| Formula | Symmetry | Case | Functional | Isotope-pure lattice thermal conductivity (LTC) [W/(m K)] |
|---|---|---|---|---|
| Hf1 O5 Sc2 | Cmcm | at a temperature of 300 K | ML-r2SCAN meta-GGA | 12 |
| O20 Ta2 Ti3 V4 W1 | Cmm2 | at a temperature of 300 K | ML-r²SCAN+U+rVV10 | 6 |
| Ca1 Dy1 O3 | Pnma | at a temperature of 300 K | ML-r²SCAN+U | 2.7 |
| Cl10 In4 Te1 | Pccm | at a temperature of 300 K | ML-r²SCAN+rVV10 | 0.8 |